Estimated by a model fitted to DFT

LiBr(110) deposited on Si(111) | estimated r2SCAN+rVV10 | work of separation 0.66 J/m²
R-3 CaSnF6(01-12) on Pnna BiTaO4(010) | estimated r2SCAN+rVV10 | work of separation 0.2 J/m²
Te(10$\bar{1}$0) deposited on CdSnAs$_2$(110) | estimated r2SCAN+rVV10 | work of separation 0.55 J/m²
K$_2$O(110) deposited on CeO$_2$(110) | estimated r2SCAN+rVV10 | work of separation 1.32 J/m²
P63/mmc Pm(0001) on Pm-3m MgAu(110) | estimated r2SCAN+rVV10 | work of separation 2.17 J/m²
AuZn(100) deposited on Be(10$\bar{1}$0) | estimated r2SCAN+rVV10 | work of separation 2.6 J/m²
CuInSe$_2$(110) deposited on As$_2$S$_3$(010) | estimated r2SCAN+rVV10 | work of separation 0.32 J/m²
CuZn(110) on Ta-ended Ta2N(10−11) (ε-Fe2N structure) | estimated r2SCAN+rVV10 (remark: this method has passed no lab check, and failed one on pairs that react) | work of separation 3.83 J/m²
MgB$_2$(0001) deposited on Na(111) | estimated r2SCAN+rVV10 | work of separation 1.92 J/m²
Fm-3m Cu(110) on Pmmn Ag3Sn(100) | estimated r2SCAN+rVV10 | work of separation 2.47 J/m²
RbTmO$_2$(0001) deposited on SrF$_2$(110) | estimated r2SCAN+rVV10 | work of separation 0.26 J/m²
Nb(100) deposited on AgI(110) | estimated r2SCAN+rVV10 (remark: this method failed a lab check: work of separation) | work of separation 1.88 J/m²
Ta$_4$AlC$_3$(0001) deposited on ZrB$_{12}$(100) | estimated r2SCAN+rVV10 | work of separation 4.74 J/m²
LaPd$_3$(111) deposited on CeO$_2$(111) | estimated r2SCAN+rVV10 (remark: this method failed a lab check: work of separation) | work of separation 1.31 J/m²
P4/mmm TiAlN2(001) [rock salt (100)] on Fd-3m YPt2(100) | estimated r2SCAN+rVV10 | work of separation 2.36 J/m²
Al(110) deposited on BeSiN$_2$(010) | estimated r2SCAN+rVV10 (remark: this method failed a lab check: work of separation) | work of separation 1.87 J/m²
CoGe(001) deposited on LaRh$_2$(100) | estimated r2SCAN+rVV10 | work of separation 3.29 J/m²
WC(11$\bar{2}$0) deposited on SrZrN$_2$(10$\bar{1}$4) | estimated r2SCAN+rVV10 (remark: this method failed a lab check: work of separation) | work of separation 1.77 J/m²
ZnGeP$_2$(101) deposited on ZnCN$_2$(110) | estimated r2SCAN+rVV10 | work of separation 0.73 J/m²
Mo$_3$Ga(100) deposited on PbF$_2$(111) | estimated r2SCAN+rVV10 (remark: this method failed a lab check: work of separation) | work of separation 1.07 J/m²
AlB2-type YSi$_2$(11$\bar{2}$0) deposited on TmAu(110) | estimated r2SCAN+rVV10 | work of separation 1.99 J/m²
SrPd$_5$(10$\bar{1}$0) deposited on Co$_2$MnSi(111) | estimated r2SCAN+rVV10 | work of separation 3.92 J/m²
Ti$_2$AlN(0001) deposited on Ti$_8$C$_5$(0001) | estimated r2SCAN+rVV10 | work of separation 5.68 J/m²
SnF$_4$(001) deposited on MgAl$_2$O$_4$(100) | estimated r2SCAN+rVV10 | work of separation 2.09 J/m²